Estimated by a model fitted to DFT

zircon-type HfSiO4, Al on the Hf site paired with an In atom occupying a Si site by ML-estimated HSE06 (remark: shallow levels aren't counted) → CBM-referenced depth of ε(0/-1) 6.07 eV
wurtzite AlN [P63mc], complex of Mo in place of one Al atom and interstitial Cr by ML-HSE06 (remark: shallow levels aren't counted) → depth of the +4/+3 level below the CBM 4.77 eV
monoclinic HfO2 [P21/c], complex of the Mn interstitial and Co at an interstitial site at nearest-neighbour separation by ML-HSE06 (remark: shallow levels aren't counted) → transition level below conduction band (+1/0) 1.73 eV
diamond-cubic Ge [Fd-3m], Cl on Ge's site next to N on Ge's site by ML-HSE06 (remark: shallow levels aren't counted) → ε(+2/+1) measured down from the conduction band edge 0.31 eV
β-Si3N4, nearest-neighbour pair of Zr substituting for Si and Na at an interstitial site by ML-HSE06 (remark: shallow levels aren't counted) → CBM-referenced depth of ε(0/-1) 1.63 eV
α-Al2O3, nearest-neighbor pair of a Be_i interstitial and a Se atom occupying an O site by ML-predicted HSE06 (remark: shallow levels aren't counted) → transition level below conduction band (+3/+2) 7.14 eV
3C-SiC [F-43m], single Mg atom replacing C paired with the F-on-C substitution at nearest-neighbour distance by ML-predicted HSE06 (remark: shallow levels aren't counted) → transition level below conduction band (+1/0) 0.56 eV
α-quartz SiO2, Sb atom occupying a Si site next to a vacancy on the Si site by ML-estimated HSE06 (remark: shallow levels aren't counted) → energy of the -3/-5 transition below the conduction band bottom 0.59 eV
monoclinic ZrO2, B at a site normally held by Zr in the first coordination shell of the Na_Zr substitutional defect by ML-estimated HSE06 (remark: shallow levels aren't counted) → transition level below conduction band (+1/0) 4.6 eV
wurtzite ZnO, nearest-neighbor pair of an O atom at an interstitial site and a Zn vacancy by ML-predicted HSE06 (remark: shallow levels aren't counted) → distance of the 0/-1 level below the conduction band 0.86 eV
rutile GeO2 [P42/mnm], Ni at an interstitial site with the Se-on-O substitution as its nearest neighbour by ML-estimated HSE06 (remark: shallow levels aren't counted) → transition level below conduction band (+3/+2) 3.45 eV
wurtzite GaN, Mn_Ga-Y_Ga pair by ML-predicted HSE06 (remark: shallow levels aren't counted) → transition level below conduction band (0/-1) 1.44 eV
2H-MoS2 [P63/mmc], 1NN complex of Li at a site normally held by Mo with the V_Mo defect by ML-predicted HSE06 (remark: shallow levels aren't counted) → 0/-1 transition level relative to the CBM (downward) 1.28 eV
zinc-blende CdTe, C substituting for Te next to a Cd atom at an interstitial site by ML-predicted HSE06 (remark: shallow levels aren't counted) → energy of the +2/0 transition below the conduction band bottom 1.48 eV
silicon, N_i interstitial paired with a Ni_i interstitial by surrogate HSE06 (remark: shallow levels aren't counted) → ε(+1/0) measured down from the conduction band edge 0.64 eV
cubic BAs [F-43m], P_As substitutional defect and a single Cr interstitial on neighbouring sites by ML-predicted HSE06 (remark: shallow levels aren't counted) → +1/0 level below the conduction band minimum 0.68 eV
tungstenite (WS2) [P63/mmc], complex of a single B atom replacing W and the Se-on-S substitution at nearest-neighbour separation by ML-estimated HSE06 (remark: shallow levels aren't counted) → -1/-2 level below the conduction band minimum 0.82 eV
zinc-blende InP [F-43m], As_In substitutional defect in the first coordination shell of the Mo-on-In substitution by ML-predicted HSE06 (remark: shallow levels aren't counted) → transition level below conduction band (+3/+2) 1.02 eV
β-Ga2O3, Na substituting for Ga as a nearest neighbour of the C interstitial by ML-estimated HSE06 (remark: shallow levels aren't counted) → transition level below conduction band (+2/0) 3.3 eV
zinc-blende GaAs [F-43m], complex of Sr at a site normally held by Ga and N at a site normally held by As at nearest-neighbour separation by ML-estimated HSE06 (remark: shallow levels aren't counted) → 0/-1 level below the conduction band minimum 1.24 eV
fluorite CaF2, Na at an interstitial site adjacent to Re on the Ca sublattice by estimated HSE06 (remark: shallow levels aren't counted) → +4/+3 level below the conduction band minimum 7.08 eV
zinc-blende GaP, nearest-neighbor pair of manganese substituting for gallium and iodine on the phosphorus site by surrogate HSE06 (remark: shallow levels aren't counted) → charge transition level (+1/0) below the conduction band minimum 0.93 eV
HfZrO4 [Pc], P substituting for Zr paired with an Y_Hf substitution, an ordered alloy by ML-HSE06 (remark: shallow levels aren't counted) → -2/-4 transition level relative to the CBM (downward) 0.5 eV
MgO [Fm-3m], Hf on Mg's site next to interstitial F by estimated HSE06 (remark: shallow levels aren't counted) → transition level below conduction band (+1/0) 0.97 eV
cubic Sc2O3 [Ia-3], first-neighbour pair formed by Ga occupying one O site and one F atom in place of a host O atom by ML-HSE06 (remark: shallow levels aren't counted) → ε(+6/+4) measured down from the conduction band edge 4.03 eV